Estimates, from a fitted model

For each compound: ML-estimated fundamental gap [eV]; ML-estimated Debye θ [K]; ML-estimated rigidity [GPa]
K2Ba3S4: 3.5 220 17.0
Cs0.9Na0.1NbSe2O7: 4.0 274 22.3
Cs6I18Sn2Zn3: 1.8 104 5.7
As4Ga7Sb3: 0.78 303 40.4
Bi3In5S11.95O0.05: 1.5 215 21.4
AgAl0.14V0.86Se2 (I-42d): 0.59 202 21.6
Sb2O2.65S0.35: 2.9 249 21.9
Na6Si2S7: 3.7 296 13.1
Rb2TlCeBr6: 2.8 123 6.6
Tl2GeSe3: 1.4 126 8.6
BiO8P2Y: 4.5 414 48.0
N7P4Rb: 4.7 656 83
B2FeLa4S10: 1.8 288 28.0
Cs9Fe3NiI4O24: 2.3 230 18.7
In0.1Hg0.9Sb0.1Te0.9: 0.63 129 13.6
Na0.26K0.74AsSe2: 1.9 166 9.4